Neural-network predictions for possibly hypothetical materials:

With ML-r2SCAN with HSE06 band edges, we obtain for F on O's site in SrSc2O4 (Pnma) (remark: further charges may be stable) an E(+/0) - E_VBM of 5.02 eV.
With ML-DFT-HSE06, we obtain for carbon incorporated on the nitrogen sublattice in PNF2 (Cmc21) (remark: further charges may be stable) an E(+/0) - E_VBM of 0.59 eV.
Calculations on an oxygen self-interstitial in OSe (P3221) with ML-r2SCAN+rVV10 with HSE06 band edges (remark: further charges may be stable) yield an E(+/0) - E_VBM of 0.50 eV.
Calculations on sulfur on the magnesium site in magnesium gallium sulfide (MgGa2S4) (I-4) with ML-DFT-HSE06 (remark: further charges may be stable) yield an E(+/0) - E_VBM of 0.95 eV.
With ML-r2SCAN with HSE06 band edges, we obtain for phosphorus on the gallium site in indium gallium tin phosphide (In13Ga14Sn2P27) (R3) (remark: further charges may be stable) an E(+/0) - E_VBM of 0.64 eV.
With ML-DFT-HSE06, we obtain for La on Re's site in Rb3ReO5 (P212121) (remark: further charges may be stable) an E(+/0) - E_VBM of 1.87 eV.
With ML-r2SCAN+rVV10 with HSE06 band edges, we obtain for mercury on the tellurium site in mercury telluride (HgTe) (P63mc) (remark: further charges may be stable) an E(+/0) - E_VBM of 0.17 eV.
Calculations on bromine incorporated on the sulfur sublattice in strontium scandium sulfide (SrSc2S4) (Pnma) with ML-DFT-HSE06 (remark: further charges may be stable) yield an E(+/0) - E_VBM of 2.34 eV.
With ML-r2SCAN with HSE06 band edges, we obtain for oxygen incorporated on the nitrogen sublattice in Mg2Mn(CN2)3 (P63/mcm) (remark: further charges may be stable) an E(+/0) - E_VBM of 2.58 eV.
Calculations on manganese incorporated on the copper sublattice in Li3Cu3P2S8 (P1) with ML-DFT-HSE06 (remark: further charges may be stable) yield an E(+/0) - E_VBM of 2.04 eV.
With ML-DD-RSH-CAM, we obtain for a tantalum self-interstitial in gallium tantalum oxide (GaTaO4) (P2/c) (remark: further charges may be stable) an E(+/0) - E_VBM of 5.15 eV.
With ML-DFT-HSE06, we obtain for F on O's site in Sr2GaSbO6 (I4/m) (remark: further charges may be stable) an E(+/0) - E_VBM of 3.24 eV.
With ML-r2SCAN+rVV10 with HSE06 band edges, we obtain for fluorine incorporated on the tellurium sublattice in silver tantalum telluride (Ag3TaTe4) (P-43m) (remark: further charges may be stable) an E(+/0) - E_VBM of 1.07 eV.
With ML-DFT-HSE06, we obtain for chromium incorporated on the gallium sublattice in gallium titanium oxide (Ga4TiO8) (C2/m) (remark: further charges may be stable) an E(+/0) - E_VBM of 1.59 eV.
Calculations on cobalt incorporated on the hafnium sublattice in Hf2N2S (P-3m1) with ML-DFT-HSE06 (remark: further charges may be stable) yield an E(+/0) - E_VBM of 0.01 eV.
With ML-DD-RSH-CAM, we obtain for aluminum incorporated on the beryllium sublattice in copper beryllium tin sulfide (Cu2BeSnS4) (I-42m) (remark: further charges may be stable) an E(+/0) - E_VBM of 1.53 eV.